Estimated by a model fitted to DFT

film of W5Si3(100) (I4/mcm) on AlGaN2(110) (Pmc2_1) [wurtzite (10-10)]
functional: ML-predicted r2SCAN+rVV10
remark: this method failed a lab check: work of separation
work of separation: 1.9 J/m²

film of TiSi2(001) (Fddd) on AlInAs2(001) (P-4m2) [zincblende (100)]
functional: ML-predicted r2SCAN+rVV10
remark: this method failed a lab check: work of separation
work of separation: 1.3 J/m²